About these data: all values are estimated by a machine-learned model of the named method and are neither calculated nor measured. Some random noise has been added.

The predicted binding energy (neutral pair relative to its separate neutral parts, positive if bound) for a defect pair in SiGe, ordered as zinc blende (the real alloy is random) with Ni on the Si sublattice next to the Hf_i defect, using ML-predicted HSE06, is 1.9 eV.
For the defect binding energy (pair and separate parts all uncharged, positive means bound) for a defect pair in SiGe, ordered as zinc blende (the real alloy is random) with substitutional Pd on the Si site next to La substituting for Si, the ML-predicted HSE06 value is 1.61 eV.
As for the 1NN complex of Ag at an interstitial site with an interstitial O atom in diamond, the neutral-state binding energy with ML-predicted HSE06 comes out at 4.5 eV.
What does ML-predicted r2SCAN give for the interface segregation energy (lowest-energy interface site minus semiconductor bulk site) of one Ru atom in an interstitial position at the interface between NiGa and Si(001) (remark: an idealized interface)? -3.0 eV.
ML-predicted r2SCAN puts the relaxed separation work (lower of the values for leaving the impurity on the film or on the substrate) for a layer of Cu(001) on a substrate of aluminium diboride-type MgB2(10-11) with S at 9.9 atoms per nm² sandwiched between them (remark: not checked against measurements) at about 1.53 J/m².
[ML-predicted HSE06] The attachment energy (one extra neutral interstitial joining a neutral cluster, positive if bound) for an interstitial Zn atom trapped by a vacancy with one Mg on neighbouring lattice sites in Ge is 3.3 eV.
The trapping energy (energy released when the neutral cluster binds one more neutral interstitial) obtained with ML-predicted HSE06 for an extra Pt atom between lattice sites held at the Ga3V complex in germanium is about 3.90 eV.
If you need the pair binding energy (energy of the isolated neutral defects minus that of the neutral pair) for the Se-on-As substitution as a nearest neighbour of S occupying one As site in InGaAs2, ML-predicted HSE06 gives 0.7 eV.
The ML-predicted HSE06 result for the pair binding energy of a pair of adjacent defects in litharge-type SnO comprising a vacancy on the O sublattice and interstitial Fe (remark: all defects neutral) is about 0.67 eV.
Based on ML-predicted HSE06, the neutral binding energy (referenced to the two isolated neutral defects, positive if pairing is favoured) for a complex of a single Ti atom replacing Si and La on the Si sublattice at nearest-neighbour separation in Si is estimated at about 2.7 eV.
Evaluating the impurity-modified work of separation for the Ag(001)-on-SrMoO3(110) (cubic perovskite structure) interface carrying H impurities at 1.1e15 cm⁻² (remark: not checked against measurements) with ML-predicted r2SCAN gives 0.5 J/m².
